Predictions of a model fitted to DFT for possibly hypothetical materials (not calculations):

ML-r2SCAN+rVV10 predicts that amorphous tantalum hafnium oxide (Hf/(Ta+Hf) = 0.13) (remark: a learned potential made the glass) has a Young's modulus of 97 GPa.

ML-r2SCAN+U gives HgMn2F6 in I4/mmm a predicted band gap of 1.3 eV.

ML-r2SCAN+U gives LuO₄₈W₁₅ in P1 a predicted band gap of 0.2 eV.

ML-r²SCAN predicts that Ti/Ta site exchange in P₂TaTi in P-3m1 (charge: 0) has an energy to exchange two nearby atoms of 0.3 eV.

ML-r²SCAN gives Ge in Cu at 450 K a free energy of segregation to grain boundaries of -0.4 eV.

ML-r2SCAN+rVV10 predicts that Nb₂CSe₂ (2L) (remark: this method failed a lab check) has a work of separation of 0.39 J/m².

ML-r2SCAN+rVV10 gives P4/mbm Nb₃Si₂(111) covered by Cmcm InVO₄(011), fit 2 (remark: this method failed a lab check) a work of separation of 2.4 J/m².

ML-r2SCAN+rVV10 with HSE06 band edges predicts that the single-layer ZrNCl/Ir(111) interface (remark: this method failed a lab check) has an electron barrier of 0.5 eV.

ML-r²SCAN gives HfNW in P4/nmm a formation energy of -1.2 eV/atom.

ML-r²SCAN predicts that ordered Ba₃Hf₁.₅Zr₀.₅S₃O₄ in P1 (remark: without LO-TO splitting) has a highest zone-center phonon frequency of 709 cm-1.

ML-r2SCAN+rVV10 gives Pt₃Sn(111) bonded to NbC(001) (rock salt structure) (remark: this method failed a lab check) a work of separation of 2.4 J/m².

ML-r2SCAN+rVV10 predicts that a-In–Te–Se (22 at.% In, 2 at.% Te and 76 at.% Se) (remark: a learned potential made the glass) has a formation energy of -0.3 eV/atom.